ML-r²SCAN gives a-TeO2–TiO2–Al2O3 (43.4 mol% TeO2, 42.3 mol% TiO2, 14.3 mol% Al2O3) (remark: a learned potential made the glass) a formation energy per atom (ΔEf) of -2.4 eV/atom.
ML-RPBE predicts that the (001) surface plane of Mg-Al-V-Cu compound Mg5Al10V2Cu in P-1 has an E_ads of OH (RPBE) of -1.1 eV.
ML-r²SCAN predicts that the Ba-Y-Ni compound BaY2Ni9 in R-3m has a plasma frequency of 2.6 eV.
ML-r²SCAN gives CdBaGe2O6 in R3 a r2SCAN-calculated ε_inf of 4.0.
ML-r2SCAN+rVV10 predicts that Au(001)/LaGaO3(120) (remark: this method failed a lab check) has a W_sep of 0.9 J/m^2.
ML-r2SCAN+rVV10 predicts that the (20-1) surface plane of lithium thallium plutonium selenide (LiTl3Pu2Se6) in C2/m has an ionization potential (IP) of 4.7 eV.
ML-r²SCAN predicts that the (211) surface plane of V-W compound V3W5 in Im-3m has a r2SCAN-calculated hydrogen adsorption energy ΔE_H of -1.0 eV.
ML-r2SCAN+rVV10 with HSE06 band edges predicts that Fm-3m K2S(110)/Immm Rb2PtS2(001), lattice match 2 has a valence band offset ΔEv (positive if lower in the substrate) of -1.0 eV.